Estimates from a network trained on simulations for materials that may not exist.

ML-DFT (r2SCAN) predicts that Ti₆Ni₅ (Immm) has an absorptive part of the interband relative permittivity at 5 eV of 9.0.

ML-DFT (r2SCAN) predicts that TaTi₆Zn₅Ga₁₅Fe₆ (Pm) has an absorptive part of the interband relative permittivity at 5 eV of 12.3.

ML-DFT (r2SCAN) predicts that Sr₂Pd₂Pt₄P (I4/mmm) has an absorptive part of the interband relative permittivity at 5 eV of 5.59.

ML-DFT (r2SCAN) predicts that V₉Au₂Al (Pmmm) has an absorptive part of the interband relative permittivity at 5 eV of 7.57.

ML-DFT (r2SCAN) predicts that CaAgRuRh (F4̄3m) has an absorptive part of the interband relative permittivity at 5 eV of 5.34.

ML-DFT (r2SCAN) gives K₄FeHg₃Te₆Pd₁₅ (P4/mmm) an absorptive part of the interband relative permittivity at 5 eV of 4.86.

ML-DFT (r2SCAN) gives Y₄Rh₃Pt (Pmm2) an absorptive part of the interband relative permittivity at 5 eV of 6.84.

ML-DFT (r2SCAN) predicts that PtRh4 (I4/m) has an absorptive part of the interband relative permittivity at 5 eV of 3.64.

ML-DFT (r2SCAN) gives Mg3Pd12Sn (P4/mmm) an absorptive part of the interband relative permittivity at 5 eV of 5.16.

ML-r2SCAN+rVV10 predicts that La₈Se₄P₃S (R3̄m) has an absorptive part of the interband relative permittivity at 5 eV of 7.21.

ML-DFT (r2SCAN) gives LaIn₂Al (I4̄m2) an absorptive part of the interband relative permittivity at 5 eV of 6.63.

ML-DFT (r2SCAN) gives GaSi2PtPb4N2 (P-3m1) an absorptive part of the interband relative permittivity at 5 eV of 7.99.

ML-DFT (r2SCAN) predicts that CrPd₉Bi₂ (P4/mmm) has an absorptive part of the interband relative permittivity at 5 eV of 6.55.

ML-DFT (r2SCAN) gives Hf₁₁Zr₂Ge₆C₃ (P3̄m1) an absorptive part of the interband relative permittivity at 5 eV of 10.3.

ML-DFT (r2SCAN) predicts that Y₂MgScFe₁₅Pd (P2₁) has an absorptive part of the interband relative permittivity at 5 eV of 6.41.

ML-DFT (r2SCAN) predicts that Na2Sc9B16 (P-6m2) has an absorptive part of the interband relative permittivity at 5 eV of 6.59.

ML-DFT (r2SCAN) gives Bi₃Pd₃O₁₁ (Pn3̄) an absorptive part of the interband relative permittivity at 5 eV of 7.46.

ML-DFT (r2SCAN) gives Sc₂CoNiAl₁₀ (P4/mmm) an absorptive part of the interband relative permittivity at 5 eV of 10.5.

ML-DFT (r2SCAN) gives La2Pt4Ga3As (P-4m2) an absorptive part of the interband relative permittivity at 5 eV of 8.05.

ML-r2SCAN+rVV10 predicts that Y₄SnTe₄ (C2/m) has an absorptive part of the interband relative permittivity at 5 eV of 7.96.

ML-DFT (r2SCAN) predicts that La₁₈Sm₆ZnNi₈Au₃ (P4mm) has an absorptive part of the interband relative permittivity at 5 eV of 5.44.

ML-r2SCAN+rVV10 gives V₃NbS₈ (R3̄m) an absorptive part of the interband relative permittivity at 5 eV of 9.1.

ML-DFT (r2SCAN) gives ordered Ca₀.₅Sr₀.₅ (P4/nmm) an absorptive part of the interband relative permittivity at 5 eV of 1.74.

ML-DFT (r2SCAN) gives La₄AsPSe₂ (P2/m) an absorptive part of the interband relative permittivity at 5 eV of 7.40.